Surrogate-model predictions

When Cr(110) bonded to OsB2(110) is calculated with ML-predicted r2SCAN+rVV10 (remark: this method has passed no lab check, and failed one on pairs that react), the work of separation W_sep is 4.7 J m-2.

We ran ML-predicted r2SCAN+rVV10 on SrCN2(01-12) on top of PbI2(0001) [4H polytype] and found that its work of separation W_sep is 0.3 J m-2.

We ran ML-predicted r2SCAN+rVV10 on Cu2ZnSnSe4(100) on top of Si(100) and found that its work of separation W_sep is 1.8 J m-2.

We ran ML-predicted r2SCAN+rVV10 on ThNi2(10-10) on top of Zr2N2S(0001) (remark: this method failed a lab check: work of separation) and found that its work of separation W_sep is 2.5 J m-2.

We ran ML-predicted r2SCAN+rVV10 on BiO2(100) on top of LaFeO3(100) and found that its work of separation W_sep is 0.9 J m-2.

We ran ML-predicted r2SCAN+rVV10 on Ti2GaN(0001) on top of RbAlF4(100) (remark: this method failed a lab check: work of separation) and found that its work of separation W_sep is 0.7 J m-2.

We ran ML-predicted r2SCAN+rVV10 on Pnma SrNbO3(010) on P4/mmm FePt(001) and found that its work of separation W_sep is 3 J m-2.

We ran ML-predicted r2SCAN+rVV10 on Th(110) on top of PtCoO2(0001) and found that its work of separation W_sep is 5.7 J m-2.

When TiSb2(112) on top of NdMg2(111) is calculated with ML-predicted r2SCAN+rVV10, the work of separation W_sep is 2.2 J m-2.

When P-3m1 SiTe2(0001) on Fm-3m CaF2(111) is calculated with ML-predicted r2SCAN+rVV10 (remark: this method failed a lab check: work of separation), the work of separation W_sep is 0.2 J m-2.

When PdSi(111) on top of Ag2O3(110) is calculated with ML-predicted r2SCAN+rVV10 (remark: this method failed a lab check: work of separation), the work of separation W_sep is 5.3 J m-2.

We ran ML-predicted r2SCAN+rVV10 on Au(110) on top of Li2O(111) (remark: this method failed a lab check: work of separation) and found that its work of separation W_sep is 0.8 J m-2.

When CoSi2(111) on top of TaSb2(10-1) is calculated with ML-predicted r2SCAN+rVV10, the work of separation W_sep is 1.5 J m-2.

When Zr5Te6(11-20) on top of InGaAs2(100) [zincblende (110)] is calculated with ML-predicted r2SCAN+rVV10 (remark: this method failed a lab check: work of separation), the work of separation W_sep is 1 J m-2.

When F-43m HoNiSb(110) on Cmcm DyCl3(001) is calculated with ML-predicted r2SCAN+rVV10, the work of separation W_sep is 0.8 J m-2.

We ran ML-predicted r2SCAN+rVV10 on NiSi2(110) on top of NbB(001) and found that its work of separation W_sep is 3.3 J m-2.